Values estimated by a neural network for known or invented materials.

ML-r2SCAN with HSE06 band edges run on Ca8SiGe3Se16 in Pnma, orthorhombic, missing selenium atom, at the chemical potential limit most favorable to the defect (remark: further charges may be stable) finished: formation energy with the Fermi level at midgap = 1.28 eV
ML-r2SCAN with HSE06 band edges run on strontium yttrate (SrY2O4) in Fd-3m, cubic, zirconium replacing yttrium, at the chemical potential limit most favorable to the defect (remark: further charges may be stable) finished: formation energy with the Fermi level at midgap = -1.34 eV
ML-r2SCAN+rVV10 with HSE06 band edges run on ordered Gd2Se0.75S2.25 in P-1, triclinic, antisite selenium on the gadolinium sublattice, at the chemical potential limit most favorable to the defect (remark: further charges may be stable) finished: formation energy with the Fermi level at midgap = 2.02 eV
an ML model of the study of a defect (r2SCAN, against HSE06's band edges) run on MgHgSi2As4 in I-4, tetragonal, carbon interstitial (remark: further charges may be stable) finished: defect formation enthalpy at mid-gap EF under the growth conditions most favourable to the defect = 4.01 eV
ML-r2SCAN with HSE06 band edges run on Ag2Al2SeS3 in C2, monoclinic, indium replacing sulfur, at the chemical potential limit most favorable to the defect (remark: further charges may be stable) finished: formation energy with the Fermi level at midgap = 3.12 eV
ML-r2SCAN with HSE06 band edges run on CaH4P2O8 in P-1, interstitial H, in the growth that favours it most (remark: further charges may be stable) finished: formation energy with the Fermi level at midgap = 1.46 eV
ML-r2SCAN with HSE06 band edges run on olivine-type Mg2SiSe4, aluminum replacing silicon, at the chemical potential limit most favorable to the defect (remark: further charges may be stable) finished: formation energy with the Fermi level at midgap = -0.24 eV
ML-r2SCAN with HSE06 band edges run on Tb2W3O12 in Pbcn, orthorhombic, missing oxygen atom, at the chemical potential limit most favorable to the defect (remark: further charges may be stable) finished: formation energy with the Fermi level at midgap = 2.07 eV
ML-r2SCAN+rVV10 with HSE06 band edges run on Zn2Ga2SiSe9 in Cc, O on Se's site, in the growth that favours it most (remark: further charges may be stable) finished: formation energy with the Fermi level at midgap = 1.33 eV
ML-r2SCAN+rVV10 with HSE06 band edges run on In2SiTe in I-42d, tetragonal, magnesium replacing indium, at the chemical potential limit most favorable to the defect (remark: further charges may be stable) finished: formation energy with the Fermi level at midgap = 1.36 eV
ML-r2SCAN with HSE06 band edges run on ordered Ga0.75Al0.25As in P-43m, cubic, antisite gallium on the aluminum sublattice, at the chemical potential limit most favorable to the defect (remark: further charges may be stable) finished: formation energy with the Fermi level at midgap = -0.05 eV
ML-r2SCAN+rVV10 with HSE06 band edges run on Cs2Sr8YScAs8 in P-1, triclinic, barium replacing cesium, at the chemical potential limit most favorable to the defect (remark: further charges may be stable) finished: formation energy with the Fermi level at midgap = 0.25 eV
ML-r2SCAN with HSE06 band edges run on calcium silicon nitride (CaSiN2) in Pbca, orthorhombic, lanthanum replacing calcium, at the chemical potential limit most favorable to the defect (remark: further charges may be stable) finished: formation energy with the Fermi level at midgap = 0.11 eV
an ML model of the study of a defect (r2SCAN, against HSE06's band edges) run on yttrium vanadate (YVO4) in I4_1/a, tetragonal, bismuth replacing vanadium (remark: further charges may be stable) finished: defect formation enthalpy at mid-gap EF under the growth conditions most favourable to the defect = 2.65 eV
ML-r2SCAN with HSE06 band edges run on copper manganese tin sulfide (Cu2MnSnS4) in I-4, tetragonal, silicon replacing sulfur, at the chemical potential limit most favorable to the defect (remark: further charges may be stable) finished: formation energy with the Fermi level at midgap = 3.57 eV
ML-r2SCAN+rVV10 with HSE06 band edges run on Sr2ZnSiAg2Se10 in R3m, Si on Zn's site, in the growth that favours it most (remark: further charges may be stable) finished: formation energy with the Fermi level at midgap = 0.97 eV
ML-r2SCAN+rVV10 with HSE06 band edges run on Ca5Ga2Sb6 in Pbam, orthorhombic, selenium replacing antimony, at the chemical potential limit most favorable to the defect (remark: further charges may be stable) finished: formation energy with the Fermi level at midgap = 1.11 eV
ML-r2SCAN with HSE06 band edges run on ordered Mg0.8Cd0.2O in I-4m2, tetragonal, antisite cadmium on the magnesium sublattice, at the chemical potential limit most favorable to the defect (remark: further charges may be stable) finished: formation energy with the Fermi level at midgap = 0.28 eV
an ML model of the study of a defect (r2SCAN, against HSE06's band edges) run on orthorhombic antiperovskite Ca3GeO in Pnma, orthorhombic, lanthanum replacing calcium (remark: further charges may be stable) finished: defect formation enthalpy at mid-gap EF under the growth conditions most favourable to the defect = 0.34 eV
an ML model of the study of a defect (r2SCAN, against HSE06's band edges, with one trapped carrier's self-interaction removed) run on PZT 60/40 (Pb5Zr3Ti2O15) in R3m, rhombohedral, silver interstitial (remark: further charges may be stable) finished: defect formation enthalpy at mid-gap EF under the growth conditions most favourable to the defect = 2.57 eV
ML-r2SCAN with HSE06 band edges run on cerium(IV) oxide (CeO2) in Fm-3m, cubic, nitrogen replacing oxygen, at the chemical potential limit most favorable to the defect (remark: further charges may be stable) finished: formation energy with the Fermi level at midgap = 2.93 eV
ML-r2SCAN with HSE06 band edges run on lanthanum copper oxyselenide (LaCuOSe) in P4/nmm, tetragonal, hydrogen interstitial, at the chemical potential limit most favorable to the defect (remark: further charges may be stable) finished: formation energy with the Fermi level at midgap = 1.99 eV
ML-r2SCAN with HSE06 band edges run on ordered Mg0.25Cd0.75O in P-43m, cubic, chromium replacing cadmium, at the chemical potential limit most favorable to the defect (remark: further charges may be stable) finished: formation energy with the Fermi level at midgap = -0.83 eV
ML-r2SCAN with HSE06 band edges run on CdZnSi2P4 in I-4, tetragonal, lithium replacing cadmium, at the chemical potential limit most favorable to the defect (remark: further charges may be stable) finished: formation energy with the Fermi level at midgap = 0.25 eV
ML-r2SCAN+rVV10 with HSE06 band edges run on CdIn4As4Se in R3m, rhombohedral, lithium replacing cadmium, at the chemical potential limit most favorable to the defect (remark: further charges may be stable) finished: formation energy with the Fermi level at midgap = 0.64 eV
ML-r2SCAN with HSE06 band edges run on SrSbO2Br in Cmcm, orthorhombic, antisite strontium on the antimony sublattice, at the chemical potential limit most favorable to the defect (remark: further charges may be stable) finished: formation energy with the Fermi level at midgap = 0.55 eV
ML-r2SCAN with HSE06 band edges run on SrSiO3 in Pm-3m, interstitial B, in the growth that favours it most (remark: further charges may be stable) finished: formation energy with the Fermi level at midgap = 3.43 eV
ML-r2SCAN with HSE06 band edges run on AgAl3P2Se2 in P-4m2, O on P's site, in the growth that favours it most (remark: further charges may be stable) finished: formation energy with the Fermi level at midgap = 2.96 eV
ML-r2SCAN with HSE06 band edges run on scheelite-type gadolinium orthovanadate, titanium replacing gadolinium, at the chemical potential limit most favorable to the defect (remark: further charges may be stable) finished: formation energy with the Fermi level at midgap = 0.74 eV
an ML model of the study of a defect (r2SCAN, against HSE06's band edges) run on Al4GeO8 in C2/m, monoclinic, copper interstitial (remark: further charges may be stable) finished: defect formation enthalpy at mid-gap EF under the growth conditions most favourable to the defect = 1.66 eV
ML-r2SCAN+rVV10 with HSE06 band edges run on Sn2GeRuS4 in Cc, monoclinic, scandium replacing ruthenium, at the chemical potential limit most favorable to the defect (remark: further charges may be stable) finished: formation energy with the Fermi level at midgap = 1.35 eV
ML-r2SCAN with HSE06 band edges run on ErCuS2 in Pnma, orthorhombic, praseodymium replacing copper, at the chemical potential limit most favorable to the defect (remark: further charges may be stable) finished: formation energy with the Fermi level at midgap = 3.39 eV